crystal, functional, remark, W_sep [J/m²]
CsCl(100)/Cu2GeSe3(010) interface, ML-r2SCAN+rVV10, this method failed a lab check, 0.30
"Na2Se(110)/TiSi2(010) [Fddd] interface, fit 4", ML-r2SCAN+rVV10, this method failed a lab check, 0.85
C2/c Nb2O5(100) on P-3m1 HfS2(0001), ML-r2SCAN+rVV10, this method failed a lab check, 0.31
monoclinic MoO2(10-1)/ZrB12(100) interface, ML-r2SCAN+rVV10, this method failed a lab check, 2.58